Values estimated by a neural network for possibly hypothetical materials (not calculations):

With ML-r²SCAN+rVV10, we obtain for BaAg2(121) [Imma] on a NaF(100) [Fm-3m] substrate (remark: this method failed a lab check) an ideal work of separation (W_sep) of 0.36 J m⁻².

Calculations on KLi2Tl2ScF8 (P-3m1) with ML-G0W0 with spin-orbit coupling yield a predicted VBM–CBM gap of 7.42 eV.

Calculations on Br4CaSr (P2/c, No. 13) with ML-r²SCAN+rVV10 yield a heat of formation of -2.35 eV per atom.

With ML-r2SCAN, we obtain for AgO4Sr3 (P4/mmm, No. 123) a heat of formation of -2.28 eV per atom.

With ML-r2SCAN, we obtain for Ir2Li5Se (Cm, No. 8) a bulk resistivity at room temperature of 28.5 μΩ cm.

Calculations on Y2Si2O7(111) covered by Al3Sc(111) with ML-r²SCAN+rVV10 (remark: this method failed a lab check) yield a separation work of 0.95 J m⁻².

With an ML model of a dielectric-dependent hybrid+SOC, we obtain for PbHfO3/LaIn0.25Lu0.75O3 (substrate: LaScO3(001)) (remark: this method failed a lab check) a valence-band offset (PbHfO3 minus LaIn0.25Lu0.75O3) of 0.36 eV.

Calculations on Al2C2CrTaZr (0001) (P3m1, No. 156) with ML-BEEF-vdW, on RPBE's structures yield an adsorption energy ΔE_ads of CO calculated with the BEEF-vdW functional of -1.01 eV.

With ML-r2SCAN, we obtain for Al2O5Si (Pnma, No. 62) an ε(0) of 6.9.

Calculations on amorphous Zr48Hf27Ta25 oxide with ML-r²SCAN with HSE06's shift (remark: a learned potential made the glass; this method failed a lab check) yield a predicted Tauc-plot optical bandgap of 4.90 eV.

With ML-r²SCAN+rVV10 with HSE06 band edges, we obtain for CuAlO2(01−12) covered by Al3Sc(111) an n-type Schottky barrier of 1.52 eV.

Calculations on N3O2Ti6 (C2/m, No. 12) with ML-r2SCAN yield a bulk elastic modulus of 227 GPa.

With ML-r²SCAN with HSE06 band edges, we obtain for a Si-on-N antisite defect (Si_{N}) in Al8Be7FeN24Si8 (P1, No. 1) (remark: further charges may be stable) an ε(0/-) − E_v of 2.64 eV.

Calculations on a-Sb36Se26Ge19Te19 with ML-r²SCAN+rVV10 (remark: a learned potential made the glass) yield a Young modulus of 25.3 GPa.

Calculations on LaPd5/AlGaN2(10-10) with ML-r2SCAN yield an interface energy per unit area of 0.93 J m⁻².

Calculations on AlGaSb (Al fraction 0.375)/Hg0.3125Cd0.5625Mg0.125S (substrate: GaSb(001)) with ML-HSE06+SOC (remark: this method failed a lab check) yield a conduction-band offset (Hg0.3125Cd0.5625Mg0.125S minus Al0.375Ga0.625Sb) of -1.08 eV.

Calculations on Ba2ZrPt (Amm2) with ML-r2SCAN yield a predicted VBM–CBM gap of 0.00 eV.

With ML-r2SCAN, we obtain for Ni8ScZr3 (R3m, No. 160) a predicted VBM–CBM gap of 0.00 eV.

With ML-r2SCAN, we obtain for La3Sn7/Ga2AsP(110) an interface energy per unit area of 0.21 J m⁻².

Calculations on the (0001) surface of CdSb2O6 (P-31m) with ML-r²SCAN+rVV10 yield an ionization potential (IP) of 7.46 eV.

With ML-r2SCAN, we obtain for Ga on H-terminated diamond(001) an interface energy per unit area of 0.83 J m⁻².

Calculations on a dilute Sc solute in Mn (Fm-3m) with ML-r2SCAN yield a solution enthalpy referenced to the pure solute element of 0.12 eV.

With ML-r2SCAN, we obtain for C12H12AgN5O5S (01-1) (P-1, No. 2) (from the bulk band edges) an ionization potential (IP) of 5.59 eV.

Calculations on Nd2S3(101) [Pnma] on BiTaO4(010) [Pnna] with ML-r²SCAN+rVV10 with HSE06 band edges (remark: 4f levels left out) yield a valence-band offset (Nd2S3 minus BiTaO4) of 1.60 eV.

With ML-r2SCAN, we obtain for InO3Rb3 (P-1, No. 2) an ε_∞ of 3.05.

With ML-HSE06, we obtain for Ge5Na4O10 (P-1, No. 2) a predicted VBM–CBM gap of 4.18 eV.

With ML-r2SCAN, we obtain for the Fe_S + S_Fe antisite pair in ferrous sulfide (Fm-3m, No. 225) (charge: 0) a swap energy ΔE_swap for two nearby atoms of 5.93 eV.

Calculations on KCuO2(010) [Cmcm] on a TiAl3(001) [I4/mmm] substrate with ML-r²SCAN+rVV10 (remark: this method failed a lab check) yield an ideal work of separation (W_sep) of 1.73 J m⁻².

Calculations on Ca2Cr3O8 (P-1, No. 2) with ML-r²SCAN+U yield a predicted VBM–CBM gap of 0.54 eV.

Calculations on Fm-3m RbF(100) on Ibam Na3AgO2(110) with ML-r²SCAN+rVV10 with HSE06 band edges yield a valence-band offset (RbF minus Na3AgO2) of -5.10 eV.

With ML-r²SCAN+U, we obtain for CoMgPdSe4 (Imma, No. 74) (remark: without LO-TO splitting) a highest Γ-point phonon frequency of 297 cm^-1.

With ML-HSE06, we obtain for RbK2GaAs2 (Ibam) a predicted VBM–CBM gap of 1.31 eV.